# Predictions of a model fitted to DFT (not calculations)

Ba2 Co7 Rh21 Sr5 in P$\bar{6}$2m, no. 189 by ML-DFT-r2SCAN -> mean interband ε2 from 800 to 2500 nm 52
La3 O6 Tc1 in Cmc2$_{1}$, no. 36 by ML-DFT-HSE06 -> birefringence 0.11
B2 O5 Sr1 Zn1 in C2, no. 5 by ML-DFT-r2SCAN -> r2SCAN gap without the coupling 4.3 eV
Br7 Cs1 Y2 in Pnma, no. 62 by ML-r2SCAN+U shifted to the HSE06 gap -> refractive index at 589 nm 1.9